Machine-learning estimates, not calculations

When migration of the N_O–v_O pair in zirconia (ZrO2) (space group No. 137) (tetragonal, 1- charge state) is calculated with surrogate hybrid DFT (HSE06), the migration barrier is 2.47 eV. We ran ML-hybrid DFT (HSE06) on a Si–As defect pair (Si_C–As_C) in 4H-silicon carbide and found that its binding energy (positive means attraction) for (As_C–Si_C)•• from As_C• + Si_C• is -0.19 eV. When migration of the Ge_Au–v_Au pair in gold (Au) (space group No. 225) (fcc) is calculated with ML-estimated DFT (r2SCAN), the migration barrier is 0.39 eV. When a P–Br defect pair (P_O–Br_O) in alpha-beryllium oxide is calculated with ML-estimated hybrid DFT (HSE06), the binding energy (positive means attraction) for neutral pair from neutral constituents is 5.85 eV. We ran ML-hybrid DFT (HSE06) on a Sc–Ca defect pair (Sc_Hf–Ca_Hf) in HZO (HfZrO4) (space group No. 7) (modeled as an ordered alloy) (remark: shallow levels aren't counted) and found that its E_c − ε(+/0) is 4.88 eV. When a Mn–Mn defect pair (Mn_i–Mn_i) in diamond cubic silicon (space group No. 227) is calculated with ML-hybrid DFT (HSE06), the binding energy (positive means attraction) for (Mn_i–Mn_i)× from Mn_i× + Mn_i× is 1.13 eV. We ran ML-hybrid DFT (HSE06) on a Si–B defect pair (Si_Hf–B_Hf) in monoclinic hafnium oxide (space group No. 14) and found that its binding energy (positive means attraction) for (B_Hf–Si_Hf)′′′′ from B_Hf′′ + Si_Hf′′ is 0.15 eV. When Sn on Si's site next to interstitial Ni in zinc-blende SiGe (space group F-43m) (an ordered alloy) is calculated with ML-estimated hybrid DFT (HSE06), the binding energy (positive means attraction) for E_F at the CBM is 0.05 eV. We ran estimated hybrid DFT (HSE06) on Be on Ga's site next to interstitial Fe in zinc-blende GaAs (space group F-43m) (remark: shallow levels aren't counted) and found that its ε(0/-) − E_v is 1.15 eV. When Sc on Ga's site next to Te on O's site in beta-Ga2O3 (space group C2/m) is calculated with surrogate hybrid DFT (HSE06), the binding energy (positive means attraction) for (Sc_Ga–Te_O)•••• from Sc_Ga× + Te_O•••• is 0.25 eV. We ran ML-hybrid DFT (HSE06) on a La–F defect pair (La_Mo–F_S) in 2H-molybdenum disulfide (remark: shallow levels aren't counted) and found that its ε(0/-) − E_v is 0.98 eV. We ran ML-predicted hybrid DFT (HSE06) on a Ga–Be defect pair (Ga_P–Be_In) in zinc-blende indium phosphide (space group No. 216) and found that its binding energy (positive means attraction) for E_F at the CBM is -0.32 eV. When a F–Re defect pair (F_i–Re_In) in IGZO (InGaZnO4) (space group No. 10) (modeled as an ordered alloy) is calculated with ML-predicted hybrid DFT (HSE06), the binding energy (positive means attraction) for neutral pair from neutral constituents is 2.63 eV. When a Cu–F defect pair (Cu_i–F_N) in h-boron nitride (space group No. 194) is calculated with estimated hybrid DFT (HSE06) (remark: shallow levels aren't counted), the ε(3+/+) − E_v is 0.99 eV. We ran ML-estimated DFT (r2SCAN) on migration of the Li_Ga–v_Ga pair in gallium antimonide (GaSb) (space group No. 216) (zinc-blende, 3- charge state) and found that its migration barrier is 1.64 eV. When Zr on Ga's site next to interstitial Li in wurtzite GaN (space group P63mc) is calculated with estimated hybrid DFT (HSE06), the binding energy (positive means attraction) for (Zr_Ga–Li_i)•• from Zr_Ga• + Li_i• is -0.37 eV.